Estimates for ideal, clean interfaces

At the ML-estimated r2SCAN+rVV10 level, Pm-3n W(100) on Fm-3m ZrB12(110) shows an interfacial work of separation of 5.65 J/m².
At the ML-estimated r2SCAN+rVV10 level, P63/mmc Nb4AlC3(0001) on Fd-3m Co3O4(111) (remark: this method failed a lab check: work of separation) shows an interfacial work of separation of 5.06 J/m².
According to ML-estimated r2SCAN+rVV10, cubic SiC2N4(111) with a cubic YRh2(111) overlayer (remark: this method failed a lab check: work of separation) has an interfacial work of separation of 2.05 J/m².
According to ML-estimated r2SCAN+rVV10, R-3c Ga2O3(01-12) on Pnma LaRhO3(110) has an interfacial work of separation of 2.15 J/m².
According to ML-estimated r2SCAN+rVV10, cubic CdTe(110) with a cubic ThN(100) overlayer (remark: this method failed a lab check: work of separation) has an interfacial work of separation of 1.07 J/m².
According to ML-estimated r2SCAN+rVV10, monoclinic YTaO4(010) with a hexagonal MnTe(10-10) overlayer has an interfacial work of separation of 0.32 J/m².
According to ML-estimated r2SCAN+rVV10, rhombohedral BiAlO3(11-20) with a tetragonal PtS(101) overlayer has an interfacial work of separation of 0.91 J/m².
According to ML-estimated r2SCAN+rVV10, cubic BeSe(110) with a monoclinic BaBiO3(10-1) overlayer has an interfacial work of separation of 1.47 J/m².
At the ML-estimated r2SCAN+rVV10 level, cubic BaNbO3(111) with a hexagonal Hf3Al3C5(0001) overlayer shows an interfacial work of separation of 2.6 J/m².
At the ML-estimated r2SCAN+rVV10 level, hexagonal WB2(0001) with a cubic YAg(111) overlayer shows an interfacial work of separation of 3.17 J/m².
At the ML-estimated r2SCAN+rVV10 level, cubic V(100) with a cubic HoTl(100) overlayer shows an interfacial work of separation of 3.17 J/m².
At the ML-estimated r2SCAN+rVV10 level, hexagonal Ti(10-10) with a hexagonal NiSb(0001) overlayer shows an interfacial work of separation of 4.57 J/m².